Predictions of a model fitted to DFT for possibly hypothetical materials (not first-principles results).

According to ML-r2SCAN meta-GGA, the a-HfO2/Nb3Ba interface (remark: a learned potential made the glass) has a work of separation W_sep without relaxation of 2.2 J/m^2.

According to ML-r2SCAN meta-GGA, Sn3Ir on amorphous SiO2 (remark: a learned potential made the glass) has a work of separation W_sep without relaxation of 0.0 J/m^2.

According to ML-r2SCAN meta-GGA, the a-HfO2/LaAu interface (remark: a learned potential made the glass) has a work of separation W_sep without relaxation of 2.8 J/m^2.

According to ML-r2SCAN meta-GGA, Tc3Al on amorphous ZrO2 (remark: a learned potential made the glass) has a work of separation W_sep without relaxation of 2.5 J/m^2.